| formula | symmetry | case | theory | heat of solution ΔH_sol from the pure element [eV] |
|---|---|---|---|---|
| Ta | P63/mmc, No. 194 | Y in dilute solid solution | ML-DFT (r2SCAN) | 1.8 |
| Sn | I41/amd, No. 141 | Ga in dilute solid solution | ML-DFT (r2SCAN) | 0.3 |